Wherever a method is named below, the value is a machine-learned estimate of what it would give, not a calculation or measurement. Some random noise has been added.

For reference, the surrogate r2SCAN+rVV10 relaxed adhesion energy (work per area to split the interface, minimized over which surface keeps the impurity) for the Ca(111)/Al-ended 211 MAX-type V2AlC(0001) stack with 4.3e14 atoms/cm² of O between the layers (remark: this method has passed no lab check, and failed one on pairs that react) is about 1.5 J/m2.
For Al-ended V2AlC(0001) (211 MAX structure) covered first with a sheet density of 1.0e15 H atoms per cm² and then with TiN(001) (remark: not checked against measurements), we find the surrogate r2SCAN film-substrate work of separation (including relaxation, with the impurity remaining on the surface where it is more stable) to be 0.8 J/m2.
The entry for Al(111) on Al-ended aluminium diboride-type AlB2(0001) with H at 0.54 monolayer coverage trapped beneath the film (remark: this method has passed no lab check, and failed one on pairs that react) records the surrogate r2SCAN+rVV10 relaxed separation energy per unit area as 1.3 J/m².
System: CuAu(101) on tetragonal zirconia-type ZrO2(001) with 11.6 atoms of B per square nanometre where the two meet (remark: not checked against measurements); functional: surrogate r2SCAN; work of separation after relaxation: about 1.21 J/m².
The table lists the surrogate r2SCAN relaxed separation energy per unit area for the Al(111)/HfO2(101) (tetragonal zirconia structure) junction incorporating a sheet density of 1.1e15 S atoms per cm² (remark: not checked against measurements) as 0.7 J/m².
Surrogate r2SCAN+rVV10 work of separation for RuAl(110) on rhombohedral oxyfluoride-type YOF(0001) with 3.0 S atoms per square nanometre trapped beneath the film (remark: this method failed a lab check: a work of adhesion's change between two substrates): 0.3 J/m².
The surrogate r2SCAN work of separation for the Sr(001)/Ti-ended Ti5Si3(0001) (Mn5Si3 structure) interface after the addition of Cr at a dose of 9.1e14 cm^-2 (remark: not checked against measurements) is 1.6 J/m².
Surrogate r2SCAN+rVV10 predicts the relaxed work of separation for a film of Bi(0001) on molybdenum disilicide-type MoSi2(110) with 5.7e14 Cl atoms per square centimetre at the interface (remark: this method has passed no lab check, and failed one on pairs that react) to be about 0.4 J/m2.
Estimated relaxed separation work for Ga(010) on polar orthorhombic hafnia-type ZrO2(110) with 11.7 F atoms per square nanometre trapped beneath the film (remark: not checked against measurements) (surrogate r2SCAN): 1.7 J/m2.
Using surrogate r2SCAN, we find that the relaxed work of separation (cost per unit area of detaching the film, with the impurity on the more favourable face) for an overlayer of Ir(111) on KCl(001) (rock salt structure) with 0.60 ML of S at the buried interface (remark: not checked against measurements) is 0.1 J/m².
Using surrogate r2SCAN, we find that the relaxed adhesion energy (work per area to split the interface, minimized over which surface keeps the impurity) for the In(101)/TaN-ended ε-Fe2N-type Ta2N(11-21) interface with Cr at 3/4 monolayer coverage (remark: not checked against measurements) is 2.5 J/m².
For 4H-type SiC(11-20) coated with Ga(010), with Mn at 1/4 monolayer coverage at the boundary (remark: not checked against measurements), surrogate r2SCAN gives the relaxed work of separation as 1.7 J/m2.
Note on the interface between Bi(0001) and Ti-ended aluminium diboride-type TiB2(0001) containing 3.2 atoms of N per square nanometre (remark: this method has passed no lab check, and failed one on pairs that react): relaxed interfacial work of separation with surrogate r2SCAN+rVV10 is 1.6 J/m2.
Surrogate r2SCAN+rVV10 work of separation after relaxation for the V(110)/Hf-ended orthorhombic perovskite-type SrHfO3(101) stack with 11.3 Al atoms per square nanometre between the layers (remark: this method failed a lab check: a work of adhesion's change between two substrates): about 1.26 J/m².
We consider In(101) in contact with La-ended La2SiO5(010) (X1 oxyorthosilicate structure) across an interface containing Si at a coverage of 0.25 ML (remark: this method failed a lab check: a work of adhesion's change between two substrates), for which the surrogate r2SCAN+rVV10 work of separation (relaxed separated slabs minus the joined interface, per unit area, with the impurity on its preferred side) is 1.0 J/m².
